Q: What does ML-r²SCAN, from the Fermi surface give for MoSc3 (Pmna)?
A: The average plasma frequency ωp is 2.17 eV.

Q: What does ML-r2SCAN give for Nb2FeRu5Si2 (P4/mbm)?
A: The ħω_p is 2.48 eV.

Q: What does ML-r2SCAN give for La2Si3 (Cmcm)?
A: The ħω_p is 3.15 eV.

Task: estimate the ML-r2SCAN result for Y3Cu3AgPt2 (P-62m).
Answer: ħω_p 4.03 eV

Task: estimate the ML-r2SCAN result for Y6Hf2Mg (P42/mnm).
Answer: ħω_p 1.66 eV

Q: What does ML-r2SCAN give for Mg6GaCuAu (P42/mnm)?
A: The ħω_p is 5.16 eV.

Q: What does ML-r²SCAN, from the Fermi surface give for MgTh3 (P63/mmc)?
A: The average plasma frequency ωp is 3.73 eV.

Task: estimate the ML-r2SCAN result for ThTi3 (P63/mmc).
Answer: ħω_p 3.14 eV